Machine-learning estimates, not calculations

D03 Fe<sub>3</sub>Al (100)/cubic CuI (110) by ML-predicted r2SCAN+rVV10 (remark: this method failed a lab check: work of separation) -> separation work 1.39 J m⁻²
orthorhombic BaAg<sub>2</sub> (011)/hexagonal VB<sub>2</sub> (10-12) by ML-predicted r2SCAN+rVV10 -> separation work 2.01 J m⁻²
Cmcm ZrGe2(001) on C2/m NbSb2(20-1) by ML-predicted r2SCAN+rVV10 -> separation work 1.82 J m⁻²
monoclinic ZrSe<sub>3</sub> (001)/rhombohedral LaAlO<sub>3</sub> (10-14) by ML-predicted r2SCAN+rVV10 -> separation work 0.43 J m⁻²